Estimates from a network trained on simulations for possibly hypothetical materials (not calculations).

According to ML-r²SCAN+D3, amorphous Sb11Te25Se64 (remark: a learned potential made the glass) has an estimated Eg excluding tail states of 1.04 eV. At the ML-r²SCAN level, amorphous Si0.52Al0.48O1.509N0.168 (remark: a learned potential made the glass) shows an estimated band gap including tail states of 3.88 eV.